{"formula": "orthorhombic BaCoGe", "sg": "Pbca", "xc": "ML-r2SCAN", "magnitude of the spin polarization at the Fermi level [%]": 0.2}
{"formula": "tetragonal Al₉CaRe₃", "sg": "P4/mbm", "xc": "ML-r2SCAN", "magnitude of the spin polarization at the Fermi level [%]": 3.1}
{"formula": "MoCo3Mn3", "sg": "P4mm", "xc": "ML-r2SCAN", "magnitude of the spin polarization at the Fermi level [%]": 13.9}
{"formula": "cubic Hg₂Mn₂O₇", "sg": "Fd3̄m", "xc": "ML-r2SCAN", "magnitude of the spin polarization at the Fermi level [%]": 95.2}
{"formula": "orthorhombic FeNb₄Re", "sg": "P2₁2₁2", "xc": "ML-r2SCAN+U", "magnitude of the spin polarization at the Fermi level [%]": 0.1}
{"formula": "Er2Ga4Co3Ru", "sg": "Cmmm", "xc": "ML-r2SCAN", "remark": "4f moments left out", "magnitude of the spin polarization at the Fermi level [%]": 0.1}
{"formula": "rhombohedral Ni₆Se₈Yb", "sg": "R3̄", "xc": "ML-r2SCAN", "magnitude of the spin polarization at the Fermi level [%]": 7.8}
{"formula": "rhombohedral MoRh₃Tc", "sg": "R3c", "xc": "ML-r2SCAN", "magnitude of the spin polarization at the Fermi level [%]": 1.8}
{"formula": "monoclinic CrN₃Zr₅", "sg": "Cm", "xc": "ML-r2SCAN", "magnitude of the spin polarization at the Fermi level [%]": 0.6}
{"formula": "monoclinic Co₁₅IrTi₅₆", "sg": "C2/m", "xc": "ML-r2SCAN", "magnitude of the spin polarization at the Fermi level [%]": 0.8}
{"formula": "Mo4Si3", "sg": "I222", "xc": "ML-r2SCAN", "magnitude of the spin polarization at the Fermi level [%]": 2.5}
{"formula": "tetragonal BMnSbY₂", "sg": "P4/mmm", "xc": "ML-r2SCAN+rVV10", "magnitude of the spin polarization at the Fermi level [%]": 0.7}
{"formula": "tetragonal Gd₂O₂Ta", "sg": "I4/mmm", "xc": "ML-r2SCAN", "magnitude of the spin polarization at the Fermi level [%]": 0.0}
{"formula": "orthorhombic CeNiSi₂", "sg": "Cmcm", "xc": "ML-r2SCAN", "magnitude of the spin polarization at the Fermi level [%]": 0.0}
{"formula": "tetragonal BiCa₂O₆Re", "sg": "I4/m", "xc": "ML-r2SCAN", "magnitude of the spin polarization at the Fermi level [%]": 30.1}
{"formula": "tetragonal Mn₄Ni₅Tc", "sg": "P4/mmm", "xc": "ML-PBEsol", "magnitude of the spin polarization at the Fermi level [%]": 0.0}